# Machine-learning estimates for materials that may not exist (not simulated directly)

Formula	Space group	Theory	Effective mass of electrons in the (001) plane [m₀]
YBi(AsO$_4$)$_2$	I$\bar{4}$m2, no. 119	ML-DFT-r2SCAN	0.81